tetragonal Ba2S7 (space group I4/mcm, No. 140); ML-DFT (r2SCAN) (remark: without LO-TO splitting); maximum zone-center phonon frequency (no LO-TO splitting): 510 cm^-1
triclinic Fr2CsSr3Sb2P (space group P-1, No. 2); ML-r2SCAN+rVV10 (remark: without LO-TO splitting); maximum zone-center phonon frequency (no LO-TO splitting): 221 cm^-1
orthorhombic CuZnHfO4 (space group Imma, No. 74); ML-r2SCAN+U (remark: without LO-TO splitting); maximum zone-center phonon frequency (no LO-TO splitting): 679 cm^-1
rhombohedral K2MnU3O11 (space group R-3c, No. 167); ML-r2SCAN+U (remark: without LO-TO splitting); maximum zone-center phonon frequency (no LO-TO splitting): 798 cm^-1